Values estimated by a neural network (not simulated directly)

We ran ML-DFT-r2SCAN on amorphous Si69Al31 oxynitride with 40% N (remark: a learned potential made the glass) and found that its predicted gap with tail states is 3.62 eV.

When Ag23CuS8O8 [Cm] is calculated with ML-r²SCANh, the predicted band gap Eg is 1.04 eV.

When Sr2AsI [P-6] is calculated with ML-DFT-r2SCAN, the shear modulus of elasticity is 18.5 GPa.

We ran ML-r²SCAN+rVV10 with HSE06 band edges on P-3m1 SnSe2(0001) on R-3m Sr2NI(10-11), fit 2 and found that its hole barrier from SnSe2 into Sr2NI is -0.56 eV.

We ran ML-HSE06 + spin-orbit coupling on the InAs0.625P0.375/MgSe0.6875Te0.3125 heterojunction, pseudomorphic on InP(001) (remark: this method failed a lab check) and found that its electron barrier from InAs0.625P0.375 into MgSe0.6875Te0.3125 is 1.13 eV.

We ran ML-r²SCAN+rVV10 on C22H14Cl2O [Pc] and found that its average electron effective mass is 5.9 m0.

When a Mo_Tc center in cubic SrTcO3 is calculated with ML-r²SCAN with HSE06 band edges (remark: further charges may be stable), the ε(0/1-) − Ev is 2.22 eV.

When Cl on S's site in RhPS [P213] (in the growth that favours it most) is calculated with ML-r²SCAN with HSE06 band edges (remark: further charges may be stable), the formation energy with the Fermi level at midgap is 1.36 eV.

When Nb4V2Cu6Pd3Se24 [C2] is calculated with ML-r²SCAN+rVV10, the average linear thermal expansion coefficient at room temperature is 11.4 ×10⁻⁶ K⁻¹.

We ran ML-DFT-r2SCAN on BiTaO4 [I4_1/a] and found that its average electron effective mass is 1.32 m0.

We ran ML-r²SCAN+rVV10 on Rh(001) on Ti-ended Ti3SiC2(0001) (312 MAX structure) (remark: this method failed a lab check) and found that its ideal work of separation (W_sep) is 6.29 J m-2.

We ran ML-DFT-r2SCAN on Ba3BO4 [Pm-3m] and found that its shear modulus of elasticity is 35.1 GPa.